Crystal; Symmetry; Functional; Vibrational free energy (200 K) [meV/atom]
NbAlZn₂N₄; #82; ML-r2SCAN; 65
Mo₄CoUKO₁₆; #15; ML-r2SCAN+U; 54
Ni3Ge; P63/mmc; ML-r2SCAN; 19
GaAlNiO₄; #74; ML-r2SCAN+U; 72